Estimates for ideal, clean interfaces

| compound | functional | remark | work of separation [J/m²] |
|---|---|---|---|
| TlCl(100) [Pm-3m] covered by BeO(10-10) [P6₃mc] | estimated r2SCAN+rVV10 | - | 0.22 |
| TmIn₃(111) [Pm-3m] covered by HfC(100) [Fm-3m] | estimated r2SCAN+rVV10 | - | 1.68 |
| ScPt₃(111) [Pm-3m] covered by TiSb₂(110) [I4/mcm] | estimated r2SCAN+rVV10 | - | 3.09 |
| Ba₂Nb₅O₉(001) [P4/mmm] covered by MnPd(001) [P4/mmm] | estimated r2SCAN+rVV10 | - | 2.47 |
| YPt₃(110) [Pm-3m] covered by TaSe₃(001) [P2₁/m] | estimated r2SCAN+rVV10 | - | 2.08 |
| CuMnAs(001) [P4/nmm] covered by TaN(10-10) [P-6m2] | estimated r2SCAN+rVV10 | - | 2.21 |
| Ni₃Se₂(10-11) [R32] covered by Zr(0001) [P6₃/mmc] | estimated r2SCAN+rVV10 | - | 3.11 |
| Tm(10-10) [P6₃/mmc] covered by NiGe(101) [Pnma] | estimated r2SCAN+rVV10 | - | 3.87 |
| SrHBr(001) [P4/nmm] covered by CuGaS₂(110) [I-42d] | estimated r2SCAN+rVV10 | - | 0.21 |
| P-62m Pd2Si(10-10) on P2/c ScNbO4(11-1) | estimated r2SCAN+rVV10 | this method failed a lab check: work of separation | 1.39 |
| Im-3m Ta(110) on Fm-3m Ag(111) | estimated r2SCAN+rVV10 | - | 3.11 |
| Cr(110) on C(0001) (graphite structure) | estimated r2SCAN+rVV10 | this method failed its lab check | 1.14 |